Provenance: each value below was estimated by a machine-learned model emulating the named method, and none was calculated or measured. Some random noise has been added.

The neutral complex binding energy that ML-HSE06 assigns to a complex of a single S atom replacing Ge and the Mg_Si substitutional defect at nearest-neighbour separation in SiGe, ordered as zinc blende (the real alloy is random) is 3.02 eV.
Modelling the centre in La2O3 resulting from the capture of the O interstitial by a vacancy left by a missing O atom with ML-HSE06, one finds that the neutral-pair binding energy (positive when the pair is more stable than its separate neutral parts) is 6.6 eV.
With the ML-HSE06 functional, the sequential binding energy (energy with which the preformed neutral cluster holds one further neutral interstitial) for the dopant-decorated vacancy Al3V in Ge (Fd-3m) with the Al interstitial attached works out to about 3.2 eV.
For the interfacial segregation energy of the B_i defect located at the SiGe(001)/NiGe boundary (remark: an idealized interface), ML-r2SCAN yields -3.7 eV.
At the ML-r2SCAN level, the relaxed work of separation (impurity left on the energetically preferred surface) for Sc-ended ScB2(11-21) (aluminium diboride structure) coated with NiAl(110), with 1.1e15 atoms/cm² of B at the boundary (remark: not checked against measurements) is 3.12 J/m².
Note that the ML-HSE06 interstitial detachment energy (cost of moving the added interstitial far from the cluster, all species neutral) for a vacancy with one Be on neighbouring lattice sites in silicon after capturing a single Ta interstitial is 3.3 eV.
ML-HSE06 predicts the trap binding energy (last interstitial only, all species neutral, positive if trapped) for the Cr_i defect bound to a vacant site bordered by two As in substitutional positions in Ge to be 3.3 eV.
System: the Cu(111)-on-NiGe(210) (MnP structure) interface carrying 3.0 H atoms per square nanometre (remark: not checked against measurements); functional: ML-r2SCAN; work of separation (relaxed separated slabs minus the joined interface, per unit area, with the impurity on its preferred side): 2.1 J/m2.
Based on ML-HSE06, the pair binding strength (energy by which the neutral pair lies below its separate neutral constituents) for the nearest-neighbour pair of one Bi atom in place of a host O atom and an interstitial Na atom in polar orthorhombic HfO2 is estimated at about 3.1 eV.
Q: What is the ML-r2SCAN dopant segregation energy for an interface between Sr5Si3 (relaxed from COD 8101453) and SiGe(001) containing S substituting for Si (remark: an idealized interface)? A: -4.95 eV.
The ML-r2SCAN result for the segregation energy (negative when the best interface site is more stable than a site inside the semiconductor) of Sb at a site normally held by Si at the boundary between Si(001) and a film of ZrGe (remark: an idealized interface) is -1.14 eV.
Property: pair binding energy (energy of the isolated neutral defects minus that of the neutral pair); system: a pair of adjacent defects in SiGe (F-43m) comprising Ru on the Si sublattice and a single Ta atom replacing Si; ML-HSE06 value: 1.1 eV.
With ML-r2SCAN, the relaxed work of separation (impurity left on the energetically preferred surface) for the Cu(111)/BaO-ended cubic perovskite-type BaZrO3(001) junction incorporating Cl at an areal density of 11.4 nm^-2 (remark: not checked against measurements) is 0.7 J/m².
Modelling Se on a host lattice site at the plane of contact between GdSi2 and Si(001) (remark: an idealized interface) with ML-r2SCAN, one finds that the segregation energy (best interface site versus semiconductor bulk, negative values favour pile-up) is -2.49 eV.
The value we adopt for the ML-r2SCAN minimum segregation energy (interface minus semiconductor interior, at the most favourable site) of interstitial Pd at the boundary between Ge(111) and a film of NiGe (remark: an idealized interface) is -1.8 eV.
Property: segregation energy; system: the amorphous La2O3/Si(001) interface with one Mo atom in an interstitial position (remark: an idealized interface; a learned potential made the glass); ML-r2SCAN value: -0.2 eV.
The ML-HSE06 binding energy (drop in energy from two distant neutral defects to one neutral pair) for silicon with an interstitial Ti atom sitting right next to Be on a host lattice site is 2.5 eV.
